| crystal | symmetry | method | remark | result |
|---|---|---|---|---|
| Si0.0625Ge0.9375/Si heterostructure grown on Ge(110) | - | ML-HSE06+SOC | this method failed a lab check | conduction band step from the first layer to the second layer -0.44 eV |
| Cs4GaAlSb4 | Pnma | ML-r2SCAN meta-GGA | without LO-TO splitting | highest Γ-point phonon frequency 337 1/cm |
| (CaO)0.718(Al2O3)0.192(La2O3)0.09 glass | - | ML-r2SCAN meta-GGA | a learned potential made the glass | form. energy -3.20 eV/atom |
| La2YMg12Pd6(2 -1 0) surface | P1 | ML-r2SCAN meta-GGA | - | work function φ 3.48 eV |